Estimates for ideal, clean interfaces

ML-predicted r2SCAN+rVV10 gives Pnnm Zr2Se(100) on Pm-3n Nb3Te(110) a work of separation of 2.6 J/m². ML-predicted r2SCAN+rVV10 predicts that the Pd(111) [Fm-3m]/AgScSe2(10-12) [P-3m1] interface (remark: this method failed a lab check: work of separation) has a work of separation of 1.91 J/m². ML-predicted r2SCAN+rVV10 predicts that the Zr5Te4(100) [I4/m]/Sr3P4(010) [Fdd2] interface (remark: this method failed a lab check: work of separation) has a work of separation of 0.66 J/m². ML-predicted r2SCAN+rVV10 gives Pm-3m YMg(110) on Fm-3m Cu(111) a work of separation of 2.78 J/m². ML-predicted r2SCAN+rVV10 predicts that Fm-3m Al(110) on Pm-3m RbGeI3(100) (remark: this method failed a lab check: work of separation) has a work of separation of 0.59 J/m². ML-predicted r2SCAN+rVV10 predicts that the CsH(100) [Fm-3m]/CsHgF3(100) [Pm-3m] interface has a work of separation of 1.95 J/m². ML-predicted r2SCAN+rVV10 predicts that Fe(110) on a Nb2C(0001) (anti-CdI2 structure) substrate (remark: this method has passed no lab check, and failed one on pairs that react) has a work of separation of 5.06 J/m². ML-predicted r2SCAN+rVV10 predicts that the Mg(0001) [P6_3/mmc]/Be(10-10) [P6_3/mmc] interface has a work of separation of 1.93 J/m².